Predictions of a model fitted to DFT for possibly hypothetical materials.

When Ge$_{2}$SiSe$_{4}$ (P2$_{1}$/c) (T = 300 K) is calculated with ML-r2SCAN+rVV10, the Wigner coherence term as a percentage of total κ$_{L}$ is 18.1. We ran ML-r2SCAN+rVV10 on AgTlTe2 (P-1) (at 300 K) and found that its Wigner coherence term as a percentage of total κ$_{L}$ is 34.0. We ran ML-r2SCAN+rVV10 on CsGdGeSe$_{3}$ (Cmcm) (T = 300 K) and found that its Wigner coherence term as a percentage of total κ$_{L}$ is 6.9. When YMoN3 (Cmcm) (at 300 K) is calculated with ML-r2SCAN, the Wigner coherence term as a percentage of total κ$_{L}$ is 1.8.